Neural-network predictions for materials that may not exist.

Within ML-r2SCAN, amorphous Ni62Y32B6 (remark: a learned potential made the glass; the modulus is about 15% above a fully relaxed glass's) is found to have an E of 71 GPa.

Within ML-r2SCAN+rVV10, a-Si₇Se₉₃ (remark: a learned potential made the glass) is found to have an E of 11.4 GPa.

Within ML-r2SCAN, a-P₄₂Ni₃₀B₁₉C₉ (remark: a learned potential made the glass; the modulus is about 15% above a fully relaxed glass's) is found to have an E of 108 GPa.

amorphous Zn73Ga15P12 oxide was studied in ML-r2SCAN+rVV10 (remark: a learned potential made the glass), where its E equals 85 GPa.

Within ML-r2SCAN, Mg₃₈Si₁₄Ti₁₇Zr₃₁ metallic glass (remark: a learned potential made the glass; the modulus is about 15% above a fully relaxed glass's) is found to have an E of 77 GPa.

amorphous Fe62P29Cr9 was studied in ML-r2SCAN (remark: a learned potential made the glass; the modulus is about 15% above a fully relaxed glass's), where its E equals 149 GPa.

amorphous 36.1In₂O₃-42.2SnO₂-21.8SiO₂ (mol%) was studied in ML-r2SCAN+rVV10 (remark: a learned potential made the glass), where its E equals 105 GPa.

Within ML-r2SCAN+rVV10, a-Si₈₅B₁₅ (2.267 g/cc) (remark: a learned potential made the glass) is found to have an E of 119 GPa.

Within ML-r2SCAN+rVV10, a-Ba₀.₆₅Al₀.₃₅O₀.₇₁₅N₀.₃₀₇ (remark: a learned potential made the glass) is found to have an E of 52.6 GPa.

Fe₄₅Co₃₃B₂₂ metallic glass was studied in ML-r2SCAN (remark: a learned potential made the glass; the modulus is about 15% above a fully relaxed glass's), where its E equals 183 GPa.

Within ML-r2SCAN+rVV10, amorphous LaO<sub>x</sub>N<sub>y</sub> (O:N = 72:28) (remark: a learned potential made the glass) is found to have an E of 68 GPa.

Within ML-r2SCAN+rVV10, amorphous 49.6SiO₂-23.3K₂O-15Al₂O₃-12B₂O₃ (mol%) (remark: a learned potential made the glass) is found to have an E of 37.6 GPa.

Within ML-r2SCAN+rVV10, amorphous Ir57W43 oxide (remark: a learned potential made the glass) is found to have an E of 56 GPa.

Within ML-r2SCAN+rVV10, amorphous Ga44Te56 (remark: a learned potential made the glass) is found to have an E of 33.4 GPa.

amorphous Sn79B21 oxynitride with 75% N was studied in ML-r2SCAN+rVV10 (remark: a learned potential made the glass), where its E equals 87 GPa.

amorphous Ge25Ga14Al47Se14 was studied in ML-r2SCAN+rVV10 (remark: a learned potential made the glass), where its E equals 80 GPa.